Surrogate-model predictions

tetragonal ZrO₂ (space group No. 137), Pd diffusing interstitially, charge state +2 by estimated DFT (r2SCAN) => migration barrier 2.08 eV
zincblende GaAs (space group No. 216), Ga_As-Li_Ga associate by ML-predicted hybrid DFT (HSE06) (remark: shallow levels aren't counted) => (+1/0) donor level above the valence band 0.28 eV
Hf1 O4 Si1 (space group No. 141), La_Si-Mg_Si associate by surrogate hybrid DFT (HSE06) => binding energy for La_Si (q = -1) + Mg_Si (q = -1) ⇌ (La_Si–Mg_Si) (q = -2) (energy cost of separating the pair) 0.34 eV
wurtzite GaN (space group No. 186), F_N-Re_Ga associate by estimated hybrid DFT (HSE06) (remark: shallow levels aren't counted) => (+4/+3) transition level above the valence band 0.54 eV